{"compound": "Zr3W gate on Al2O3", "method": "ML-r²SCAN", "remark": "a learned potential made the glass; this method failed a lab check", "effective work function [eV]": 3.66}